{"formula": "InOF", "sg": "P21/c", "xc": "ML-r2SCAN", "mean lattice thermal conductivity with one isotope of each element at 300 K by the Boltzmann equation in r2SCAN [W/(m K)]": 5.4}
{"formula": "Er3Si5 on c-BN(001)", "xc": "ML-r²SCAN with HSE06 band edges", "remark": "this method failed a lab check; 4f levels left out", "electron barrier [eV]": 3.35}
{"formula": "Mn4CrF10", "sg": "R-3m", "xc": "ML-HSE06", "estimated band gap [eV]": 3.16}
{"formula": "Hf(10-10) grown on BeSe(100)", "xc": "ML-r²SCAN+rVV10", "remark": "this method failed a lab check", "work of separation [J/m²]": 2.18}
{"formula": "monoclinic magnesium indium tin oxide Mg3In2SnO8", "sg": "P2/m, No. 10", "case": "(10-1) facet", "xc": "ML-r2SCAN", "ionization potential [eV]": 6.07}
{"formula": "SrZrO3/PbZr0.5Ti0.5O3, (001) orientation, at the in-plane lattice constant of Na0.5Ag0.5NbO3", "xc": "an ML model of a dielectric-dependent hybrid + spin-orbit coupling", "remark": "this method failed a lab check", "electron barrier from the first layer into the second [eV]": -1.32}
{"formula": "rhombohedral GeS", "sg": "R3m, No. 160", "xc": "ML-r²SCAN+rVV10, quasi-harmonic to first order", "mean linear thermal expansion at 300 K by r2SCAN [10⁻⁶/K]": 12.6}
{"formula": "Sr5In25Cu6Pd4", "sg": "P3m1", "case": "(0001) surface", "xc": "ML-r2SCAN", "surface energy [J/m2]": 0.68}